Rough figures, taken from calculations and perturbed at random.

The value we adopt for the approximate PBE0 binding energy Eb (Al_Zr⁻ + F_O⁰ ⇌ (Al_Zr–F_O)⁻, positive means attraction) of the aluminum–fluorine complex (Al_Zr–F_O) in hafnium zirconate (HfZrO4) (Pc, No. 7, ordered mixed crystal) is about 0.45 eV.
Based on approximate HSE06+SOC, the CBO (GaAs relative to Al0.1875Ga0.8125As0.875P0.125) for the Al0.1875Ga0.8125As0.875P0.125/gallium arsenide heterojunction on a (001) GaAs substrate is estimated at about 0.0 eV.
Within the approximate HSE06+SOC approximation, the shift in the Schottky barrier for electrons for the S impurity occupying Si site 3 in layer 4 of an amorphous Ti0.50(Si,Ge)0.50 contact to Si0.5Ge0.5 (2 Ge and 2 Si neighbors, wide sample 6) takes the value about -0.59 eV.
For the metastable transition level ε(-/2-) measured from the VBM of the germanium–nitrogen complex (Ge_Y–N_O) in cubic yttrium sesquioxide (Ia-3, No. 206), approximate HSE06 hybrid DFT yields about 3.6 eV.
